Rough figures, taken from calculations and perturbed at random

When Pt in place of one Si atom beside Ga replacing a Si atom in silicon is calculated with approximate HSE06, the ε(0/-1) above the valence band maximum is 0.52 eV.
When lanthanum at an aluminum site paired with an Y_Al substitution in alpha-Al2O3 (R-3c) is calculated with approximate HSE06, the binding energy (positive if they attract) (between neutral defects) is -0.38 eV.
We ran approximate HSE06 on a nearest-neighbor pair of an O vacancy and substitutional La on the Hf sublattice in HfZrO4 (Pc) (an ordered alloy) and found that its binding energy (positive if they attract) (La_Hf(-1) + v_O(-1) → La_Hf–v_O(-2)) is 0.19 eV.
When scandium at a silicon site paired with a carbon vacancy in 4H-SiC is calculated with approximate HSE06, the E(0/-1) − E_VBM is 2.32 eV.
We ran approximate HSE06 on the 1NN complex of a single As vacancy with Si substituting for Ga in zinc-blende GaAs (F-43m) (remark: Si_Ga–v_As(-1) can rearrange into a lower defect; Si_Ga–v_As(-2) can rearrange into a lower defect; Si_Ga–v_As can rearrange into a lower defect; at or just beyond a band edge in HSE06) and found that its E(-1/-2) − E_VBM is 1.4 eV.
We ran approximate HSE06 on As interstitial in the +3 charge state in GeO2 (P42/mnm) (rutile) and found that its migration barrier (along [0 1 0]) is 1.87 eV.
We ran approximate HSE06 on the Ga vacancy and Si at a site normally held by Sb on neighbouring sites in zinc-blende GaSb (remark: Si_Sb–v_Ga can rearrange into a lower defect) and found that its binding energy of the complex formed via Si_Sb(-1) + v_Ga(-1) + h⁺ → Si_Sb–v_Ga(-1) is 0.37 eV.
We ran approximate HSE06 on Al on Si's site next to Ge on Si's site in beta-Si3N4 and found that its energy of the 0/-1 transition below the conduction band bottom is 5.7 eV.
We ran approximate HSE06 on substitutional Ti on the Zr site with Sc occupying one Zr site as its nearest neighbour in m-ZrO2 and found that its binding energy (positive if they attract) (Sc_Zr(0) + Ti_Zr(0) → Sc_Zr–Ti_Zr(0)) is 0 eV.
We ran approximate r2SCAN meta-GGA on vanadium hopping between interstitial positions in ZnO (+2 charge state, unpaired electrons: 3) (remark: In r2SCAN a form with the displaced host atom further from the guest, or the host further rearranged, lies up to 0.2 eV below the lowest compact form; At the lowest form or the saddle a carrier is only weakly bound, and spreads over much of the supercell) and found that its migration energy in the (0 0 1) plane is 1.11 eV.
We ran approximate HSE06 on Si_i in the +4 charge state in garnet Y3Al5O12 and found that its long-range migration barrier (in all three dimensions) is 2.11 eV.
When an Al atom occupying a C site paired with P replacing a C atom in diamond is calculated with approximate HSE06, the binding energy (positive if they attract) (Al_C(-1) + P_C(+1) → Al_C–P_C(0)) is -0.72 eV.